{"formula": "SrZrO3–KNbO3 heterointerface on a (001) BiInO3 substrate", "xc": "an ML model of a dielectric-dependent hybrid+SOC", "remark": "this method failed a lab check", "conduction band lineup (KNbO3 measured from SrZrO3) [eV]": -2.5}
{"formula": "orthorhombic PbBr2(100) on top of monoclinic Ag2SiS3(001)", "xc": "ML-r2SCAN+rVV10 with HSE06 band edges", "valence band lineup (PbBr2 measured from Ag2SiS3) [eV]": -1.4}
{"formula": "amorphous Si0.208C0.792:H (4 at.% H, ρ = 2.234 g/cm³)", "xc": "ML-r2SCAN+rVV10", "remark": "a learned potential made the glass", "energy of formation [eV atom⁻¹]": 0.5}
{"formula": "LaV2O6(IO3)", "sg": "Pbcm, orthorhombic", "case": "vanadium-site W (W_{V})", "xc": "ML-r2SCAN with HSE06 band edges", "remark": "further charges may be stable", "acceptor level (-/0) above Ev [eV]": 3.6}